Calculated results with some random noise added

## polar orthorhombic HfO2, complex of C replacing an O atom and Ta at a Hf site
approximate HSE06 results
binding energy (positive if they attract) (C_O(-2) + Ta_Hf(-1) → C_O–Ta_Hf(-3)): 0.67 eV